{"formula": "Ta5Ge3Ga", "sg": "P63/mcm", "xc": "ML-r²SCAN", "estimated electronic band gap [eV]": 0.00}
{"formula": "Sr4AlAsTe2", "sg": "P2/m, no. 10", "xc": "ML-r²SCAN+rVV10", "estimated electronic band gap [eV]": 0.15}
{"formula": "K2Tl3P12N31", "sg": "Pmn21, no. 31", "xc": "ML-HSE", "high-frequency dielectric constant ε_∞": 4.10}
{"formula": "amorphous Fe69B23Ti8", "xc": "ML-r²SCAN", "remark": "a learned potential made the glass", "density ρ [g cm⁻³]": 6.99}
{"formula": "Ba3Pt2Sb4", "sg": "C2/m, no. 12", "xc": "ML-HSE", "estimated electronic band gap [eV]": 0.00}
{"formula": "HfSiO4–crystalline NbTiN2 interface", "xc": "ML-r²SCAN", "remark": "a learned potential made the glass; this method failed a lab check", "eWF [eV]": 3.94}
{"formula": "MoP (10-11) contact to Ge2As2Te5 (0001), fit 2", "xc": "ML-r²SCAN+rVV10 with HSE06 band edges", "remark": "this method failed a lab check", "Schottky barrier Φ_n [eV]": 0.06}
{"formula": "ordered Mg0.2Zn0.8Te", "sg": "P3m1, no. 156", "case": "(01-11) facet, from the bulk band edges", "xc": "ML-HSE", "ionization energy [eV]": 5.70}
{"formula": "W5Si3 on GaN(0001)", "xc": "ML-r²SCAN", "interface energy [J/m²]": 1.95}
{"formula": "ordered W0.875Mo0.125Si2O6", "sg": "C2, no. 5", "xc": "ML-r²SCAN+U", "CBM effective mass [m_e]": 20.4}
{"formula": "ordered Ga0.5Al0.5N", "sg": "P3m1, no. 156", "case": "Pm at the Ga position", "xc": "ML-r²SCAN with HSE06 band edges", "remark": "further charges may be stable; 4f levels left out", "ε(1+/0) − E_v [eV]": 0.30}
{"formula": "BePdSe2", "sg": "P42/mmc, no. 131", "case": "neutral Be vacancy, Be-rich", "xc": "ML-r²SCAN", "formation energy E_f [eV]": 2.98}